# Machine-learning estimates for possibly hypothetical materials (not calculations)

We ran ML-r2SCAN on the (211) surface of CuGaCa$_2$P$_4$ (No. 121) and found that its specific surface energy is 0.65 J/m^2.
When the (2$\bar{1}$$\bar{1}$6) surface of Lu$_3$TiO$_6$ (No. 148) is calculated with ML-r2SCAN, the specific surface energy is 1.37 J/m^2.
When the (130) surface of Ti$_3$ReO (No. 63) is calculated with ML-r2SCAN, the specific surface energy is 2.02 J/m^2.
When the (10$\bar{1}$2) surface of Hf$_2$V$_3$Re (No. 194) is calculated with ML-r2SCAN, the specific surface energy is 2.71 J/m^2.